Surrogate-model predictions

We ran ML-r2SCAN+rVV10 on Pnma GaO2H(100) on Fm-3m SrS(100) and found that its interface separation energy is 0.6 J m⁻².
We ran ML-r2SCAN+rVV10 on the Te2O5(001)/LaGaO3(110) interface and found that its interface separation energy is 1.6 J m⁻².
We ran ML-r2SCAN+rVV10 on I4/mmm Ca4Bi2O(001) on Fm-3m Tl2PtCl6(100) and found that its interface separation energy is 0.5 J m⁻².
When the TiIr3(111)/PdCoO2(01-15) interface is calculated with ML-r2SCAN+rVV10, the interface separation energy is 3.1 J m⁻².